(Ag,Ta)Ox-inserted amorphous SiO2/HfO2 (inserted cations: 75% Ag, 25% Ta); ML-DFT (r2SCAN) (remark: a learned potential made the glass; this method failed a lab check; the HfO2 is largely crystalline); Vt shift: -0.86 V
monoclinic Tl2Cr3Cl2F6 (space group P21/c, monoclinic); ML-r2SCAN+U; CBM effective mass: 1.6 mₑ
amorphous Ti59Fe35Mg6 oxide; ML-r2SCAN+rVV10 (remark: a learned potential made the glass); Young's modulus: 115 GPa
Br impurity in Cu at T = 850 K; ML-DFT (r2SCAN); ΔG_seg at grain boundaries: -1.1 eV
monoclinic CsCuVMo2Se10 (space group P21/m, monoclinic); ML-r2SCAN+U; predicted band gap Eg: 0.0 eV
junction between In0.125Ga0.875As0.0625Sb0.9375 and AlSb on InAs(001); ML-HSE06+SOC (remark: this method failed a lab check); conduction-band edge of AlSb above that of In0.125Ga0.875As0.0625Sb0.9375: 0.5 eV
Fm-3m Li2Se(111) on P42/nmc ZrO2(001); ML-r2SCAN+rVV10 (remark: this method failed a lab check); ideal work of separation (W_sep): 0.5 J/m^2
triclinic C26H20N2O8 (space group P-1, triclinic); ML-HSEsol; predicted band gap Eg: 3.1 eV
hexagonal CsNbW2Se6 (space group P-62m, hexagonal); ML-r2SCAN+rVV10; CBM effective mass: 1.0 mₑ
LiTaO3 (space group R3c), Ti on Ta's site; ML-r2SCAN with HSE06 band edges (remark: further charges may be stable); (-1/0) thermodynamic transition level above the valence band edge: 1.1 eV
a-Si–Y–O–N (27.2 at.% Si, 11.7 at.% Y, 39.8 at.% O and 21.4 at.% N); an ML model of a learned potential; mass density ρm: 3.5 g/cm3
triclinic Sr2Be3CdAs4(001) surface (space group P1, triclinic), from the bulk band edges; ML-hybrid DFT (HSE06); E_vac − E_VBM: 3.9 eV